Rough figures, taken from calculations and perturbed at random.

Turning to SnSe2/ZrNCl bilayer, the approximate r2SCAN+rVV10 with HSE06 band edges CBM of SnSe2 relative to ZrNCl amounts to -0.83 eV.
Our approximate r2SCAN+rVV10 with HSE06 band edges estimate of the CBM of WTeS relative to WTeSe for WTeS/WTeSe bilayer is -0.20 eV.
Question: For ZrSeS on PdSe2, what is the CBM of ZrSeS relative to PdSe2 in approximate r2SCAN+rVV10 with HSE06 band edges? Answer: -0.8 eV.
Density functional theory with approximate r2SCAN+rVV10 with HSE06 band edges puts the CBM of WSTe relative to WSeS for WSTe on WSeS at 1.10 eV.
The approximate r2SCAN+rVV10 with HSE06 band edges number for the CBM of WSeS relative to ZrSe3 of WSeS/ZrSe3 bilayer is 0.29 eV.
If approximate r2SCAN+rVV10 with HSE06 band edges is used for BiOCl/CdPSe3 bilayer, the resulting CBM of BiOCl relative to CdPSe3 is about -1.0 eV.
The approximate r2SCAN+rVV10 with HSE06 band edges result for the CBM of MoSeTe relative to CdI2 of MoSeTe/CdI2 bilayer is about 0.22 eV.
Here the CBM of HfS2 relative to WSe2 for HfS2/WSe2 bilayer is given by approximate r2SCAN+rVV10 with HSE06 band edges as -1.3 eV.
System: W0.5Mo0.5Te2/WS2 bilayer; functional: approximate r2SCAN+rVV10 with HSE06 band edges; CBM of Mo0.5W0.5Te2 relative to WS2: 0.9 eV.
In the case of SnSe on PtSe2, the CBM of SnSe relative to PtSe2 from approximate r2SCAN+rVV10 with HSE06 band edges is 1.0 eV.
Approximate r2SCAN+rVV10 with HSE06 band edges puts the CBM of SrFI relative to BiTeCl for SrFI/BiTeCl bilayer at about 3.3 eV.
Within approximate r2SCAN+rVV10 with HSE06 band edges, the CBM of ZrSe2 relative to SnS2 for ZrSe2/SnS2 bilayer comes to -0.09 eV.
Estimated CBM of HfSe3 relative to PtO2 for HfSe3/PtO2 bilayer (approximate r2SCAN+rVV10 with HSE06 band edges): -0.03 eV.
